Estimates for ideal, clean interfaces

formula & theory & remark & W$_{sep}$ [J m-2] \\
\hline
hexagonal Ti (0001) with a hexagonal LiPd (0001) overlayer & surrogate r2SCAN+rVV10 & - & 4.61 \\
CsCl-type TbMg (100) with a MgCu2-type ZrW$_{2}$ (111) overlayer & surrogate r2SCAN+rVV10 & - & 3.61 \\
R3m NiS(02-21) on Pmc21 AlInN2(100) [wurtzite (11-20)] & surrogate r2SCAN+rVV10 & this method failed a lab check: work of separation & 1.28 \\
Ir (111)/NaF (110) (rock salt structure) & surrogate r2SCAN+rVV10 & this method failed a lab check: a work of adhesion's change between two substrates & 0.6 \\
P3221 SiO2(01-11) on Fm-3m RbCl(110) & surrogate r2SCAN+rVV10 & - & 0.77 \\
Fd-3m HfMo2(111) on Fd-3m NdPt2(111) & surrogate r2SCAN+rVV10 & - & 5.02 \\
hexagonal Y$_{5}$Ge$_{3}$ (10$\bar{1}$0) with a tetragonal CoPt (001) overlayer & surrogate r2SCAN+rVV10 & - & 3.88 \\
tetragonal Ni$_{2}$B (101) with a cubic V$_{3}$Ge (100) overlayer & surrogate r2SCAN+rVV10 & - & 4.26 \\